ML-DFT-r2SCAN predicts that the ZrW2/InGaAs2(001) contact has an interface energy of 0.2 J/m².
ML-DFT-r2SCAN predicts that the Ti3Au/InAs(110) contact has an interface energy of 0.0 J/m².